| formula | space group | theory | remark | result |
|---|---|---|---|---|
| crystalline Hf3Au–a-ZrO2 interface, interfacial oxygen 2 nm⁻² | - | ML-r2SCAN meta-GGA | a learned potential made the glass | work of adhesion Wad for rigid separation 4.38 J m-2 |
| Rh5Si4 | P21/m | ML-r2SCAN meta-GGA | - | bare plasma frequency ωpl 3.01 eV |